ML-r2SCAN+rVV10 predicts that Ca5AgBi3P2 in I-4 has an estimated electronic band gap of 0.0 eV.
ML-DFT-r2SCAN predicts that Mg2Cu3Pt2 in Immm, orthorhombic has an estimated electronic band gap of 0.0 eV.
ML-DFT-r2SCAN gives Li2NPd2Ag in P2_1/m, monoclinic an estimated electronic band gap of 0.0 eV.
ML-DFT-r2SCAN predicts that In8GaSiSn4Rh6Pb2 in P4mm, tetragonal has an estimated electronic band gap of 0.0 eV.
ML-r2SCAN+rVV10 predicts that Nb9NiSe4N9 in Pca2_1, orthorhombic has an estimated electronic band gap of 0.0 eV.
ML-DFT-r2SCAN predicts that Zn3Nb3Rh2Cu in P-62m, hexagonal has an estimated electronic band gap of 0.0 eV.
ML-DFT-r2SCAN predicts that Ca3Ga8Ag6Rh6 in C2/m, monoclinic has an estimated electronic band gap of 0.0 eV.
ML-DFT-r2SCAN gives LaAg2Si2 in I4/mmm, tetragonal an estimated electronic band gap of 0.0 eV.
ML-DFT-r2SCAN gives NiBe2 in Cmcm, orthorhombic an estimated electronic band gap of 0.0 eV.
ML-TASK predicts that BaMg2Be3B2O9 in Pbcn has an estimated electronic band gap of 7.4 eV.
ML-DFT-r2SCAN predicts that Sr2Ca6Au in Fm-3m, cubic has an estimated electronic band gap of 0.0 eV.
ML-r2SCAN+rVV10 gives Mg4HgSiB4 in P-6m2, hexagonal an estimated electronic band gap of 0.0 eV.